Estimates for ideal, clean interfaces

Compound; Method; Remark; Work per unit area to separate the interface into two free surfaces [J m-2]
TaRu(110) on a BiOCl(001) substrate; ML-r2SCAN+rVV10; this method failed a lab check: work of separation; 0.84
PtIn2(111) on an YIr2(100) substrate; ML-r2SCAN+rVV10; -; 2.49
Mo(110) on a MgV2O6(10-1) substrate; ML-r2SCAN+rVV10; this method failed a lab check: work of separation; 2.51
ZnF2(110) on an Ar(111) substrate; ML-r2SCAN+rVV10; -; 0.15
Ti3AlC2(0001) on a BaSb2O6(10-11) substrate; ML-r2SCAN+rVV10; this method failed a lab check: work of separation; 5.44
Zn(0001) on a tetragonal YSi2(103) substrate; ML-r2SCAN+rVV10; -; 1.17
TaC(100) on a TaN(10-10) (P-6m2) substrate; ML-r2SCAN+rVV10; -; 1.47
RuO2(100) on a LaRhO3(100) substrate; ML-r2SCAN+rVV10; this method failed a lab check: work of separation; 2.93
Cu2CdSiTe4(110) on a Li3NbO4(110) substrate; ML-r2SCAN+rVV10; -; 0.85
Mo(111) on a BeTe(110) substrate; ML-r2SCAN+rVV10; this method failed a lab check: work of separation; 2.29
LuPd(110) on a SrPd5(0001) substrate; ML-r2SCAN+rVV10; -; 4.01
δ-NbN(100) on a Ti2AlC(0001) substrate; ML-r2SCAN+rVV10; -; 3.87